ML-r2SCAN+rVV10 with HSE06 band edges gives the hexagonal Hf2S(10-12)/rhombohedral CaCN2(11-20) interface (remark: this method failed a lab check) an electron barrier of 1.48 eV.